Estimates for ideal, clean interfaces

estimated r2SCAN+rVV10 gives a tetragonal VNi₃(001)/rhombohedral BaTiF₆(11-20) junction (remark: this method failed a lab check: work of separation) an ideal work of separation of 0.97 J/m^2.

estimated r2SCAN+rVV10 predicts that an antifluorite Mg₂Si(111)/tetragonal SnO(001) junction has an ideal work of separation of 0.5 J/m^2.

estimated r2SCAN+rVV10 gives a hexagonal TaSi₂(10-10)/hexagonal Hf₅Al₃N(10-10) junction an ideal work of separation of 3.63 J/m^2.

estimated r2SCAN+rVV10 gives a hexagonal Tb(0001)/cubic VH₂(111) junction an ideal work of separation of 2.74 J/m^2.

estimated r2SCAN+rVV10 predicts that a hexagonal WN(10-10)/tetragonal PrOI(001) junction (remark: this method failed a lab check: work of separation) has an ideal work of separation of 0.28 J/m^2.

estimated r2SCAN+rVV10 gives a cubic Sc₃InN(110)/trigonal GeO₂(10-10) junction (remark: this method failed a lab check: work of separation) an ideal work of separation of 3.98 J/m^2.

estimated r2SCAN+rVV10 predicts that I4/mmm MoSi2(101) on R32 Ni3S2(21-31) has an ideal work of separation of 1.77 J/m^2.

estimated r2SCAN+rVV10 predicts that a β′-NbRu(111)/hcp Os(10-11) junction has an ideal work of separation of 5.79 J/m^2.

estimated r2SCAN+rVV10 gives Pt(111)/Sr-terminated SrMoO₃(001) (remark: this method has passed no lab check, and failed one on pairs that react) an ideal work of separation of 1.99 J/m^2.

estimated r2SCAN+rVV10 gives an orthorhombic Cu₂GeTe₃(010)/fcc Pt(111) junction an ideal work of separation of 1.95 J/m^2.

estimated r2SCAN+rVV10 predicts that P63/mmc AuSn(10-10) on P-3m1 Sc2C(0001) has an ideal work of separation of 2.51 J/m^2.

estimated r2SCAN+rVV10 predicts that a tetragonal Ti₅Se₄(110)/cubic YN(100) junction (remark: this method failed a lab check: work of separation) has an ideal work of separation of 1.3 J/m^2.

estimated r2SCAN+rVV10 gives Cmcm ZrSi2(010) on Fm-3m HfN(100) an ideal work of separation of 2.78 J/m^2.

estimated r2SCAN+rVV10 predicts that Na(110) on HfO2(−111) (baddeleyite structure) (remark: this method failed a lab check: a work of adhesion's change between two substrates) has an ideal work of separation of 0.62 J/m^2.

estimated r2SCAN+rVV10 gives a hexagonal Mg(0001)/tetragonal WSi₂(101) junction an ideal work of separation of 2.2 J/m^2.

estimated r2SCAN+rVV10 gives a CsCl-type TbZn(110)/hexagonal Ti₂InN(0001) junction an ideal work of separation of 3.22 J/m^2.

estimated r2SCAN+rVV10 gives a NaTl-type LiGa(110)/C15 ZrW₂(110) junction an ideal work of separation of 3.12 J/m^2.

estimated r2SCAN+rVV10 predicts that an α-Mg₃Sb₂(0001)/rhombohedral Al₂O₃(01-12) junction has an ideal work of separation of 1.05 J/m^2.

estimated r2SCAN+rVV10 predicts that a hexagonal V₂AlC(0001)/tetragonal YPO₄(110) junction (remark: this method failed a lab check: work of separation) has an ideal work of separation of 1.7 J/m^2.

estimated r2SCAN+rVV10 predicts that Pnma Ni2Si(100) on Pnnm Ti2Se(100) has an ideal work of separation of 3.71 J/m^2.

estimated r2SCAN+rVV10 gives a hexagonal NbN(10-12)/cubic MgAl₂O₄(100) junction (remark: this method failed a lab check: work of separation) an ideal work of separation of 3.69 J/m^2.

estimated r2SCAN+rVV10 predicts that an orthorhombic Bi₂SiO₅(100)/hexagonal AgCoO₂(10-10) junction has an ideal work of separation of 1.03 J/m^2.

estimated r2SCAN+rVV10 predicts that P63/mmc Os(0001) on I-42d CdSiAs2(110) (remark: this method failed a lab check: work of separation) has an ideal work of separation of 2.76 J/m^2.

estimated r2SCAN+rVV10 gives a hexagonal NbN(10-12)/tetragonal MnAl(001) junction an ideal work of separation of 4.01 J/m^2.